Within ML-r2SCAN, the (0001) surface plane of trigonal Bi2Li3Nd (space group P-3m1, trigonal) is found to have an adsorption energy E_ads of O at the r2SCAN level of -0.44 eV.
The (001) surface plane of monoclinic Au11Ir20LaTi4Zn4 (space group P2, monoclinic) was studied in ML-r2SCAN, where its r2SCAN Ead(OOH) equals 3.87 eV.